# A fitted model's guesses for possibly hypothetical materials (not first-principles results)

crystal & symmetry & case & theory & remark & result \\
\hline
As2 Ba1 Sn1 & C2/c, #15 & - & ML-hybrid DFT (HSE06) & - & ion-clamped dielectric constant 9.6 \\
Ag2PbGeSe4 & I222 & Ge on Pb's site & ML-hybrid DFT (HSE06) & further charges may be stable & acceptor ionization energy (0/−1) 0.41 eV \\
O11 Se2 Ta2 & C2/c, #15 & Ta-site Mo (Mo$_{\mathrm{Ta}}$) & ML-hybrid DFT (HSE06) & further charges may be stable & (+1/0) level relative to the valence band maximum 2.99 eV \\
cubic BN(110) covered by tetragonal W$_{5}$Si$_{3}$(100) & - & - & ML-r2SCAN+rVV10 & this method failed a lab check & separation work 1.41 J m⁻² \\
monolayer SnSe on Al(111) & - & - & ML-r2SCAN+rVV10 & - & ideal work of separation (unrelaxed) 0.61 J m⁻² \\
Nd1 Sb3 Te1 Th2 & R3m, #160 & - & ML-hybrid DFT (HSE06) & 4f levels left out & estimated VBM–CBM gap 0.17 eV \\
La4 Ru1 Se2 & C2/m, #12 & - & ML-DFT (r2SCAN) & - & plasma frequency 2.01 eV \\
Ge1 K2 O6 W1 & Fm$\bar{3}$m, #225 & - & ML-DFT (r2SCAN) & - & electron effective mass 1.10 m_e \\